Surrogate-model predictions

{"compound": "wurtzite GaN", "system": "interstitial Be atom with a vacancy on the N sublattice as its nearest neighbour", "method": "ML-estimated HSE06", "remark": "shallow levels aren't counted", "+3/+1 ionization level above the VBM [eV]": 1.56}
{"compound": "rock-salt MgO", "system": "zirconium in place of one magnesium atom beside boron at a magnesium site", "method": "ML-predicted HSE06", "remark": "shallow levels aren't counted", "ε(+2/+1) referenced to the valence band edge [eV]": 4.43}
{"compound": "tetragonal SnO", "system": "Be on Sn's site next to Mn on Sn's site", "method": "ML-estimated HSE06", "remark": "shallow levels aren't counted", "thermodynamic +1/0 level above the valence band [eV]": 0.14}
{"compound": "monoclinic ZrO2", "system": "F on O's site next to P on O's site", "method": "ML-predicted HSE06", "remark": "shallow levels aren't counted", "+3/+2 charge-state transition energy above the VBM [eV]": 2.31}
{"compound": "β-Ga2O3", "system": "Cl_O-Sr_Ga pair", "method": "ML-estimated HSE06", "remark": "shallow levels aren't counted", "(+2/+1) level measured from the valence band maximum [eV]": 0.43}
{"compound": "Hf0.5Zr0.5O2 in hafnia's polar orthorhombic form, with Hf and Zr in alternate (001) planes", "system": "interstitial Li beside La on the Zr site", "method": "ML-HSE06", "remark": "shallow levels aren't counted", "+1/0 charge-state transition energy above the VBM [eV]": 0.62}
{"compound": "monoclinic HfO2", "space_group": "P21/c", "system": "Al on Hf's site next to interstitial vanadium (V, which isn't a vacancy)", "method": "ML-predicted DFT-HSE06", "remark": "shallow levels aren't counted", "(-1/-2) charge transition level above the VBM [eV]": 5.25}
{"compound": "crystalline InGaZnO4, with Ga and Zn ordered in rows", "system": "Ag_In-Hf_In pair", "method": "ML-predicted HSE06", "remark": "shallow levels aren't counted", "thermodynamic 0/-1 level above the valence band [eV]": 1.08}